Surrogate-model predictions for known or invented materials (not simulated directly):

Crystal; Method; Remark; Mass density (ρ) [g/cm³]
Nb64In36 glass; ML-DFT-r2SCAN; a learned potential made the glass; 8.2
Sb5Se89Te6 glass; ML-r2SCAN+rVV10; a learned potential made the glass; 4.4